ML-r²SCAN gives IrNb₆Zn(201) surface (#200) a work function φ of 4.10 eV.